Values estimated by a neural network for possibly hypothetical materials (not calculations).

formula	symmetry	system	functional	remark	result
Hf2MgO6Sn	No. 146	-	ML-r2SCAN+U	-	high-frequency edge of the phonon DOS 718 cm⁻¹
Ba2InO6W	No. 9	-	ML-r2SCAN+U+rVV10	-	minimum lattice thermal conductivity κ_min 1.08 W/m·K
EuPSi	No. 129	-	ML-r2SCAN+rVV10	-	intensity reflection coefficient at 650 nm 35.2 %
Ba2Ga2NpO7	No. 12	at 300 K	ML-r2SCAN	-	100 × κ_C/(κ_P + κ_C) 12.1
InN3Sr3	No. 176	N self-interstitial, in the growth that favours it most	ML-r2SCAN with HSE06 band edges	further charges may be stable	energy of formation for net charge 0 with the electron chemical potential at the VBM 2.55 eV
MgF2	Fd-3m	-	ML-PBE0	-	estimated smallest direct gap 9.47 eV
Ag4Hf3LaY2	No. 115	-	ML-r2SCAN	-	imaginary part of the interband dielectric function at 0.75 eV 49.1
Au5CaGa2	No. 71	-	ML-r2SCAN	-	L* value 87.1
Ca2AuAs	Amm2	-	ML-r2SCAN	-	vibrational contribution to the free energy at 50 K 22.5 meV/atom
Ca6Pd16N	Im-3m	-	ML-r2SCAN	-	L* value 75.4
Nb3Pt2Sr3	No. 63	-	ML-r2SCAN	-	hyperbolic window width 0.000 eV
HfSnTa2	No. 131	-	ML-r2SCAN	-	hyperbolic window width 0.000 eV
CuNbO2	No. 44	-	ML-r2SCAN	-	energy difference between the first and second conduction bands 1.10 eV
As2F4HfMg3	No. 164	-	ML-r2SCAN	-	E_coh per atom 4.62 eV per atom
CrWZr	No. 74	-	ML-r2SCAN	-	magnon energy bandwidth 373 meV
O10Sr4Th3	No. 61	-	ML-r2SCAN	-	cell volume per atom 16.9 Å^3/atom